{"compound": "amorphous Ta50Cu34Ir7Pt9", "method": "ML-DFT-r2SCAN", "remark": "a learned potential made the glass; the modulus is about 15% above a fully relaxed glass's", "Young modulus [GPa]": 141}
{"compound": "Cd4SiSnGe2P8", "space_group": "P21/c, no. 14", "system": "at 300 K", "method": "ML-DFT-r2SCAN", "κ_lat without phonon-isotope scattering [W m⁻¹ K⁻¹]": 8.7}
{"compound": "Pa3Pd2Ge4", "space_group": "C2/m, no. 12", "system": "neutral protactinium vacancy (V_Pa), Pa-rich", "method": "ML-DFT-r2SCAN", "defect formation energy [eV]": 3.02}
{"compound": "Al2Hf2O7", "space_group": "P21/c, no. 14", "method": "ML-DFT-r2SCAN", "m_h [m_e]": 2.64}
{"compound": "film of FeNb on a-HfO2, with 2 O/nm² at the interface", "method": "ML-DFT-r2SCAN", "remark": "a learned potential made the glass; this method failed a lab check", "effective work function (EWF) [eV]": 3.93}
{"compound": "Rb3KMo2O8", "space_group": "Fmmm, no. 69", "method": "ML-r2SCANh", "remark": "without LO-TO splitting", "highest Γ-point phonon frequency [cm-1]": 932}
{"compound": "Ba3Nb2O8(01-12) with a WN(10-10) overlayer", "method": "ML-r2SCAN+rVV10 with HSE06 band edges", "remark": "this method failed a lab check", "φ_Bn [eV]": 2.47}
{"compound": "ZnS", "space_group": "P-6m2", "system": "neutral Zn vacancy, Zn-rich", "method": "ML-r2SCAN+rVV10", "defect formation energy [eV]": 4.23}
{"compound": "AsU2Se5", "space_group": "C2/c, no. 15", "method": "ML-DFT-HSE06", "estimated energy band gap [eV]": 1.13}
{"compound": "single-layer WSe2 contacted by MoSi2(110)", "method": "ML-r2SCAN+rVV10", "unrelaxed W_sep [J/m^2]": 0.63}
{"compound": "bilayer VSe3", "method": "ML-r2SCAN+rVV10", "remark": "this method failed a lab check", "work of separation [J/m^2]": 0.369}
{"compound": "Ba3Nd6EuHf3O20(100)", "space_group": "P-1, no. 2", "method": "an ML model of the study of adsorption in HSE06 (starting from r2SCAN's structures)", "HSE06-calculated fluorine adsorption energy ΔE_F [eV]": -0.04}